Properties predicted by machine learning for materials that may not exist:

Compound, Space group, Functional, Density of states at the Fermi energy [per eV per atom]
Sr3Hf7Cu2, R-3m, ML-r2SCAN, 0.8
monoclinic Sr2GaP, #14, ML-r2SCAN, 0.29
orthorhombic Hf4FePd2, #63, ML-r2SCAN, 0.71
orthorhombic In3Ga2Cu10Pd15, #63, ML-r2SCAN, 0.25
triclinic Y3Ti6Zn16Cu8, #2, ML-r2SCAN, 0.48
monoclinic Tl5Cr4Bi2I12, #12, ML-r²SCAN+rVV10, 0.16
Mn5Ga6Pd3Ru5Rh, P21, ML-r2SCAN, 0.43
Sc3N3Si, Imm2, ML-r2SCAN, 0.14
tetragonal La2Ag3Zn4Sn, #115, ML-r2SCAN, 0.63
orthorhombic HfZrIr, #62, ML-r2SCAN, 0.68
MgPtSn2, Cmce, ML-r2SCAN, 0.30
trigonal LiMg3Ag7Au3, #164, ML-r2SCAN, 0.27
monoclinic Ca2Fe2V2C, #12, ML-r2SCAN, 0.54
rhombohedral Na3Zr12C8O8, #166, ML-r2SCAN, 0.12
tetragonal Mg8RhIn5, #82, ML-r2SCAN, 0.35
monoclinic Li4YAl3Ag8O16, #8, ML-r2SCAN, 0.20